Machine-learning estimates for real and hypothetical materials (not first-principles results):

With ML-r²SCAN, we obtain for Co5PdB (space group Pmmm) an estimated energy gap of 0.00 eV.